Estimates for ideal, clean interfaces

ML-predicted r2SCAN+rVV10 run on Pmc21 ScAlN2(110) [wurtzite (10-10)] on R-3c AlF3(11-20) finished: work of separation (WoS) = 2.4 J/m^2
ML-predicted r2SCAN+rVV10 run on Pt(111)/Sr₂TiO₄(001) (K2NiF4 type) stack (remark: this method failed a lab check: a work of adhesion's change between two substrates) finished: interfacial cleavage energy = 1.2 J/m^2
ML-predicted r2SCAN+rVV10 run on tetragonal CoSn₂(100)/cubic Cs₂PbCl₆(111) (remark: this method failed a lab check: work of separation) finished: work of separation (WoS) = 1 J/m^2
ML-predicted r2SCAN+rVV10 run on hexagonal V₂AlC(0001)/hexagonal SrPd₅(0001) finished: work of separation (WoS) = 4.8 J/m^2
ML-predicted r2SCAN+rVV10 run on cubic SrTl(111)/cubic Ir(100) finished: work of separation (WoS) = 3.3 J/m^2
ML-predicted r2SCAN+rVV10 run on Ir(001)/Ta₂Si(101) (CuAl2 type) stack (remark: this method has passed no lab check, and failed one on pairs that react) finished: interfacial cleavage energy = 5.8 J/m^2
ML-predicted r2SCAN+rVV10 run on bcc Na(100)/ilmenite-type CaSnO₃(101̄4) (remark: this method failed a lab check: work of separation) finished: work of separation (WoS) = 0.9 J/m^2
ML-predicted r2SCAN+rVV10 run on F-43m AlSb(100) on P-4m2 AlInAs2(100) [zincblende (110)] finished: work of separation (WoS) = 1.3 J/m^2
ML-predicted r2SCAN+rVV10 run on cubic TiRu(110)/orthorhombic Cu₃Sn(021) finished: work of separation (WoS) = 3.2 J/m^2
ML-predicted r2SCAN+rVV10 run on Pm-3m AuZn(110) on R-3m TlBiTe2(0001) (remark: this method failed a lab check: work of separation) finished: work of separation (WoS) = 0.6 J/m^2
ML-predicted r2SCAN+rVV10 run on orthorhombic Y₃Ge₅(011)/cubic MgAl₂O₄(100) (remark: this method failed a lab check: work of separation) finished: work of separation (WoS) = 2 J/m^2
ML-predicted r2SCAN+rVV10 run on triclinic CaGe₂O₅(100)/hexagonal GaN(112̄0) finished: work of separation (WoS) = 1.1 J/m^2